Surrogate-model predictions

tetragonal rutile SnO2, F_i defect directly beside the Al_Sn substitutional defect | ML-predicted HSE06 (remark: shallow levels aren't counted) | transition level above valence band (0/-1) 1.13 eV